Estimated by a model fitted to DFT

crystal	method	remark	work of separation [J/m^2]
Al(110) [Fm-3m]/Co2AlSi2(0001) [P-3m1]	ML-r2SCAN+rVV10	-	2.2
Fddd TiSi2(111) on Fm-3m BaO(100)	ML-r2SCAN+rVV10	this method failed a lab check: work of separation	1.1
Pd4S(100) [P-421c]/MgMoN2(0001) [P63/mmc]	ML-r2SCAN+rVV10	this method failed a lab check: work of separation	3
Pm-3m LaPd3(111) on P-3c1 Mg4Nb2O9(0001)	ML-r2SCAN+rVV10	this method failed a lab check: work of separation	1.3
Gd2BiO2(101) [I4/mmm]/CdSnAs2(101) [I-42d]	ML-r2SCAN+rVV10	this method failed a lab check: work of separation	0.7
P-3m1 CaI2(0001) on Pnma BaI2(001)	ML-r2SCAN+rVV10	-	0.1
P6222 NbSi2(10-11) on Imm2 SrSi6N8(010)	ML-r2SCAN+rVV10	this method failed a lab check: work of separation	2.3
InTe(100) [Fm-3m]/HfS2(0001) [P-3m1]	ML-r2SCAN+rVV10	this method failed a lab check: work of separation	0.3
YZn(110) [Pm-3m]/CaCd2As2(10-11) [P-3m1]	ML-r2SCAN+rVV10	this method failed a lab check: work of separation	1.6
CoSn(10-10) [P6/mmm]/TaNi3(001) [Pmmn]	ML-r2SCAN+rVV10	-	4.1
Sr3P4(100) [Fdd2]/Ba2SnO4(001) [I4/mmm]	ML-r2SCAN+rVV10	-	0.6
Cu15Si4(110) [I-43d]/ScAlN2(010) [Pmc21] [wurtzite (10-10)]	ML-r2SCAN+rVV10	this method failed a lab check: work of separation	2.7
W(111) [Im-3m]/InSb(111)A [F-43m]	ML-r2SCAN+rVV10	this method failed a lab check: work of separation	2.9
CrB(111) [Cmcm]/PbS(100) [Fm-3m]	ML-r2SCAN+rVV10	this method failed a lab check: work of separation	1.5
Im-3m Ta(110) on I4/mmm Pt2Si(101)	ML-r2SCAN+rVV10	-	4.1
TaIrTe4(001) [Pmn21]/Cu(111) [Fm-3m]	ML-r2SCAN+rVV10	-	1.1